BrIrO3 (R32); ML-r²SCAN; formation energy: -0.37 eV atom⁻¹
Rb8Ca8La7YS24 (Pccn); ML-r2SCAN+rVV10; formation energy: -2.23 eV atom⁻¹